Surrogate-model predictions

* orthorhombic CaNb2O4 (011)/monoclinic ZnV2O6 (10-1) junction: ML-r²SCAN+rVV10 work of separation 2.18 J/m2
* P4/nmm CaHBr(001) on Pnma Sb2S3(101): ML-r²SCAN+rVV10 work of separation 0.2 J/m2
* I4/mcm CoSn2(110) on Pa-3 PdSb2(100): ML-r²SCAN+rVV10 work of separation 1.59 J/m2
* monoclinic Ba2Bi2O5 (100)/monoclinic Ga4GeO8 (20-1) junction: ML-r²SCAN+rVV10 work of separation 1.24 J/m2
* Fm-3m Cu(111) on R-3m TlBiS2(10-11): ML-r²SCAN+rVV10 (remark: this method failed a lab check: work of separation) work of separation 1.29 J/m2
* trigonal Ta2C (0001)/Cu3Au-type PaIr3 (111) junction: ML-r²SCAN+rVV10 work of separation 5.24 J/m2
* Pd-ended PdCoO2 (0001) covered by Ce (001): ML-r²SCAN+rVV10 (remark: this method has passed no lab check, and failed one on pairs that react) work of separation 4.87 J/m2
* hexagonal PbI2 (0001) [4H polytype]/monoclinic LuTaO4 (010) junction: ML-r²SCAN+rVV10 work of separation 0.26 J/m2
* tetragonal CuAu (001)/orthorhombic Zn2SnO4 (001) [spinel (100)] junction: ML-r²SCAN+rVV10 (remark: this method failed a lab check: work of separation) work of separation 2.02 J/m2
* rhombohedral RbSmS2 (0001)/tetragonal CdAs2 (100) junction: ML-r²SCAN+rVV10 work of separation 0.66 J/m2
* trigonal HfTe2 (0001)/monoclinic Te2O5 (10-1) junction: ML-r²SCAN+rVV10 (remark: this method failed a lab check: work of separation) work of separation 0.22 J/m2
* trigonal SrMg2N2 (10-11)/trigonal Tm2O2S (01-11) junction: ML-r²SCAN+rVV10 work of separation 1.39 J/m2
* CoSi2 (110) covered by W (110): ML-r²SCAN+rVV10 (remark: this method has passed no lab check, and failed one on pairs that react) work of separation 4.63 J/m2
* hexagonal Na3Sb (10-10)/cubic BeS (110) junction: ML-r²SCAN+rVV10 work of separation 0.43 J/m2
* orthorhombic LaFeO3 (100)/monoclinic Cu2SnS3 (010) junction: ML-r²SCAN+rVV10 work of separation 1.25 J/m2
* cubic TaN (100)/half-Heusler LiZnN (100) junction: ML-r²SCAN+rVV10 (remark: this method failed a lab check: work of separation) work of separation 2.05 J/m2
* hexagonal TaB2 (10-12)/cubic Co2MnGa (100) junction: ML-r²SCAN+rVV10 work of separation 4.69 J/m2
* Fm-3m Cu(100) on Pnma Ca2Si(011): ML-r²SCAN+rVV10 (remark: this method failed a lab check: work of separation) work of separation 1.9 J/m2
* Fm-3m Ir(100) on R-3m CsICl2(01-12): ML-r²SCAN+rVV10 (remark: this method failed a lab check: work of separation) work of separation 1.48 J/m2
* δ-Ni2Si (001)/tetragonal Zr3Te (101) junction: ML-r²SCAN+rVV10 work of separation 3.36 J/m2
* P21/c Pd7Se2(001) on P21/m ZrS3(001): ML-r²SCAN+rVV10 (remark: this method failed a lab check: work of separation) work of separation 0.71 J/m2
* tetragonal PrOI (001)/β-SiB3 (100) junction: ML-r²SCAN+rVV10 work of separation 0.43 J/m2
* cubic Fe4N (110)/orthorhombic NiSi (001) junction: ML-r²SCAN+rVV10 work of separation 3.7 J/m2
* CsCl-type PrHg (100)/cubic TiRu (111) junction: ML-r²SCAN+rVV10 work of separation 3.76 J/m2